Estimates for ideal, clean interfaces

## P63/mcm Hf5Ge3(10-10)/P-3m1 Ag2F(10-10) interface
ML-predicted r2SCAN+rVV10 results
work of separation: 3.57 J m⁻²

## Fddd TiSi2(001) on Fm-3m KH(100)
ML-predicted r2SCAN+rVV10 results
remark: this method failed a lab check: work of separation
work of separation: 0.94 J m⁻²

## P63/mmc Ru(0001)/Fd-3m YPt2(110) interface
ML-predicted r2SCAN+rVV10 results
work of separation: 3.68 J m⁻²

## C2/m Ga2O3(100)/Imma Zn2SnO4(001) [spinel (100)] interface
ML-predicted r2SCAN+rVV10 results
work of separation: 2.25 J m⁻²

## P63/mcm Nb5N6(0001)/P-31c Ti6O(0001) interface
ML-predicted r2SCAN+rVV10 results
work of separation: 4.86 J m⁻²

## Fm-3m NbN(100)/P63/mmc AlTi4N3(0001) interface
ML-predicted r2SCAN+rVV10 results
work of separation: 3.99 J m⁻²

## Fm-3m LaSe(100)/F-43m InP(110) interface
ML-predicted r2SCAN+rVV10 results
remark: this method failed a lab check: work of separation
work of separation: 1.16 J m⁻²

## Pm-3m Ba3SnO(110) on I4/mmm Pa(101)
ML-predicted r2SCAN+rVV10 results
work of separation: 1.31 J m⁻²

## CuZn(110) on top of V2O5(001)
ML-predicted r2SCAN+rVV10 results
remark: this method failed a lab check: a work of adhesion's change between two substrates
work of separation: 1.12 J m⁻²

## P4/mmm MnGa(001) on Cmcm NiB(010)
ML-predicted r2SCAN+rVV10 results
work of separation: 3.5 J m⁻²

## P63/mmc PdTe(10-10)/Pnma Sr3SiO(100) interface
ML-predicted r2SCAN+rVV10 results
remark: this method failed a lab check: work of separation
work of separation: 1.41 J m⁻²

## Pm-3n V3Ge(111)/I4/mmm In(101) interface
ML-predicted r2SCAN+rVV10 results
work of separation: 2.75 J m⁻²